Source of all values: a machine-learned model estimating the named method's output, not calculations or measurements. Some random noise has been added.

Method: ML-r2SCAN+rVV10; property: work of separation (relaxed separated slabs minus the joined interface, per unit area, with the impurity on its preferred side); structure: corundum-type Ga2O3(11-20) coated with Au(111), with 3.9 O atoms per square nanometre at the boundary (remark: this method failed a lab check: a work of adhesion's change between two substrates); value: 1.10 J/m².
Method: ML-r2SCAN; property: dopant segregation energy (best interface site relative to the semiconductor interior, negative if the interface is preferred); structure: interstitial Ta at the interface of Mo (bcc) on Ge(110) (remark: an idealized interface); value: -3.82 eV.
Within the ML-HSE06 approximation, the attachment energy (one extra neutral interstitial joining a neutral cluster, positive if bound) for an extra Cu atom between lattice sites attached to the Se4V cluster in silicon takes the value 1.34 eV.
When an extra Pt atom between lattice sites with the Cr_i defect as its nearest neighbour in hexagonal La2O3 is treated with ML-HSE06, the neutral-pair binding energy is 1.5 eV.
Using ML-r2SCAN+rVV10, we find that the film-substrate work of separation (including relaxation, with the impurity remaining on the surface where it is more stable) for the In(101)/Sr-ended cubic perovskite-type SrVO3(001) boundary decorated with 5.5 Cl atoms per square nanometre (remark: this method has passed no lab check, and failed one on pairs that react) is 0.57 J/m².
Our ML-HSE06 estimate of the defect-pair binding energy for the nearest-neighbour configuration of Cr at an interstitial site and Be occupying one Al site in LaAlO3 (remark: all defects neutral) is 5.2 eV.
If you need the work of separation (relaxed separated slabs minus the joined interface, per unit area, with the impurity on its preferred side) for the interface between Ba(110) and TiN(110) (rock salt structure) containing Cl at a dose of 5.0e14 cm^-2 (remark: this method has passed no lab check, and failed one on pairs that react), ML-r2SCAN+rVV10 gives 1.8 J/m².
The entry for an extra Mn atom between lattice sites and the Mn_Si substitutional defect side by side in SiGe (F-43m) records the ML-HSE06 binding energy (cost of moving the two defects far apart, all species neutral) as 2.4 eV.
ML-HSE06 | a substitutional Zn atom and the Cr_i defect in adjacent positions in the silicon lattice | neutral-pair binding energy (positive when the pair is more stable than its separate neutral parts) | 2.2 eV
For reference, the ML-HSE06 complex binding energy (sum of the two neutral formation energies minus that of the neutral pair) for an extra Li atom between lattice sites and Al on the Ca sublattice side by side in fluorite CaF2 is about 1.52 eV.
Going by ML-r2SCAN, the segregation energy (best interface site versus semiconductor bulk, negative values favour pile-up) for Zn at a site normally held by Si at the interface between Na (bcc) and SiGe(001) (remark: an idealized interface) should be -0.7 eV.
With ML-r2SCAN, the segregation energy per dopant atom for one Mn atom in an interstitial position at the plane of contact between YGe and Si(111) (remark: an idealized interface) is -1.4 eV.
In the case of the W_i defect located at the Si(001)/amorphous Ba0.8La0.2O1.1 boundary (remark: an idealized interface; a learned potential made the glass), the energy of segregation (dopant at the optimal interface site minus dopant in the semiconductor) from ML-r2SCAN is -0.9 eV.
